Machine-learning estimates, not calculations

surrogate hybrid DFT (HSE06) run on 4H-silicon carbide, V_C-Mn_i pair (remark: shallow levels aren't counted) finished: (3+/2+) charge transition level above the VBM = 0.36 eV
surrogate hybrid DFT (HSE06) run on m-zirconia, Ga_Zr-Li_Zr pair (remark: shallow levels aren't counted) finished: (+/0) charge transition level above the VBM = 0.63 eV
surrogate hybrid DFT (HSE06) run on bixbyite indium oxide (Ia-3, #206), V_In-Mn_i pair (remark: shallow levels aren't counted) finished: (0/-) charge transition level above the VBM = 2.1 eV
ML-estimated hybrid DFT (HSE06) run on HfO2 (Pca21), F on O's site next to interstitial N (remark: shallow levels aren't counted) finished: (0/2-) charge transition level above the VBM = 5.31 eV
ML-estimated hybrid DFT (HSE06) run on sinoite (disilicon dinitride oxide), Cl_O-Sn_Si pair (remark: shallow levels aren't counted) finished: (-/3-) charge transition level above the VBM = 5.99 eV
ML-predicted hybrid DFT (HSE06) run on wurtzite AlN (P63mc), P on N's site next to Zr on Al's site (remark: shallow levels aren't counted) finished: (2+/+) charge transition level above the VBM = 0.42 eV
ML-estimated hybrid DFT (HSE06) run on InGaZnO4 (IGZO) (P2/m, #10), Ag_Ga-H_i pair, an ordered alloy (remark: shallow levels aren't counted) finished: (+/0) charge transition level above the VBM = 0.47 eV
surrogate hybrid DFT (HSE06) run on rhombohedral LaAlO3 (R-3c), Sb on La's site next to Sn on Al's site (remark: shallow levels aren't counted) finished: (2-/3-) charge transition level above the VBM = 5.28 eV